Crystal  Functional  Remark  Schottky barrier to the conduction band [eV]
Fm-3m ThGe(100) on P-3m1 Ge2As2Te5(0001)  ML-r²SCAN+rVV10 with HSE06 band edges  this method failed a lab check  0.1
P6/mmm LaZn5(10-10) on Fd-3m ZnAl2O4(100)  ML-r²SCAN+rVV10 with HSE06 band edges  this method failed a lab check  2.0
ScPt3(110) [Pm-3m]/CdSnAs2(110) [I-42d] interface  ML-r²SCAN+rVV10 with HSE06 band edges  this method failed a lab check  -0.3
Hf3AlN(001) [Cmcm]/KTaO3(110) [Pm-3m] interface  ML-r²SCAN+rVV10 with HSE06 band edges  this method failed a lab check  -0.3
HfRu(100) [Pm-3m]/Si3Ge(110) [P-4m2] [diamond structure (100)] interface  ML-r²SCAN+rVV10 with HSE06 band edges  this method failed a lab check  0.4
LaRh(010) [Cmcm]/Ga2O3(100) [C2/m] interface  ML-r²SCAN+rVV10 with HSE06 band edges  this method failed a lab check  0.0
Nb3Te(110) [Pm-3n]/BaI2(001) [Pnma] interface  ML-r²SCAN+rVV10 with HSE06 band edges  this method failed a lab check  0.7
Fm-3m YB12(110) on P21/c La2SiO5(100)  ML-r²SCAN+rVV10 with HSE06 band edges  this method failed a lab check  2.1
I41md NbP(101) on R-3c Ba3W2O9(11-23)  ML-r²SCAN+rVV10 with HSE06 band edges  this method failed a lab check  0.9
Sb(0001) [R-3m]/GdGaO3(110) [Pnma] interface  ML-r²SCAN+rVV10 with HSE06 band edges  this method failed a lab check; 4f levels left out  2.2
P4/mmm TaRu(101) on F-43m AlSb(110)  ML-r²SCAN+rVV10 with HSE06 band edges  this method failed a lab check  0.8
Im-3m W(110) on P21/m HfS3(001)  ML-r²SCAN+rVV10 with HSE06 band edges  this method failed a lab check  0.1
BaAg2(011) [Imma]/SnO2(101) [P4_2/mnm] interface  ML-r²SCAN+rVV10 with HSE06 band edges  this method failed a lab check  -0.2
MoTe2(001) [P2_1/m]/Li2S(111) [Fm-3m] interface  ML-r²SCAN+rVV10 with HSE06 band edges  this method failed a lab check  3.6
TiSi2(111) [Fddd]/AgScO2(01-12) [R-3m] interface  ML-r²SCAN+rVV10 with HSE06 band edges  this method failed a lab check  1.0
WN(10-12) [P-6m2]/Zn2PN3(100) [Cmc2_1] interface  ML-r²SCAN+rVV10 with HSE06 band edges  this method failed a lab check  1.9